{"formula": "Cd2Ge2AsP3", "sg": "C2", "case": "P vacancy", "xc": "ML-r2SCAN with HSE06 band edges", "remark": "further charges may be stable", "E(0/-) - E_VBM [eV]": 0.6}
{"formula": "HgZn7Se6S2", "sg": "P-43m", "case": "lithium substitutional on zinc", "xc": "ML-r2SCAN+rVV10 with HSE06 band edges", "remark": "further charges may be stable", "E(0/-) - E_VBM [eV]": 0.1}
{"formula": "Au2Pb4PdO8", "sg": "I4/mmm", "case": "vacancy on the gold sublattice", "xc": "ML-r2SCAN with HSE06 band edges", "remark": "further charges may be stable", "E(0/-) - E_VBM [eV]": 0.3}
{"formula": "strontium sulphate", "sg": "Pnma", "case": "oxygen interstitial", "xc": "ML-DD-RSH-CAM", "remark": "further charges may be stable", "E(0/-) - E_VBM [eV]": 5.2}
{"formula": "cadmium silicon diphosphide", "sg": "I-42d", "case": "phosphorus interstitial", "xc": "ML-r2SCAN with HSE06 band edges", "remark": "further charges may be stable", "E(0/-) - E_VBM [eV]": 1.3}
{"formula": "RaCo2P2O8", "sg": "R-3", "case": "vacancy on the phosphorus sublattice", "xc": "ML-hybrid DFT (HSE06)", "remark": "further charges may be stable", "E(0/-) - E_VBM [eV]": 1.7}
{"formula": "Rb4Zr2Fe3Ge3S12", "sg": "Pmn21", "case": "Fe vacancy", "xc": "ML-hybrid DFT (HSE06)", "remark": "further charges may be stable", "E(0/-) - E_VBM [eV]": 0.8}
{"formula": "BaTeS3", "sg": "Pnma", "case": "nitrogen substitutional on sulfur", "xc": "ML-hybrid DFT (HSE06)", "remark": "further charges may be stable", "E(0/-) - E_VBM [eV]": 1.1}
{"formula": "GeBi2Se4", "sg": "R3m", "case": "germanium antisite on the bismuth site", "xc": "ML-hybrid DFT (HSE06)", "remark": "further charges may be stable", "E(0/-) - E_VBM [eV]": 0.0}
{"formula": "Sr2MgB2O6", "sg": "R-3m", "case": "vacancy on the oxygen sublattice", "xc": "ML-DD-RSH-CAM", "remark": "further charges may be stable", "E(0/-) - E_VBM [eV]": 7.1}
{"formula": "orthorhombic diruthenium trisilicide", "case": "gallium substitutional on silicon", "xc": "ML-DD-RSH-CAM", "remark": "further charges may be stable", "E(0/-) - E_VBM [eV]": 0.0}
{"formula": "hexagonal tungsten bronze-type aluminum trifluoride", "case": "magnesium substitutional on aluminum", "xc": "ML-r2SCAN with HSE06 band edges", "remark": "further charges may be stable", "E(0/-) - E_VBM [eV]": 3.2}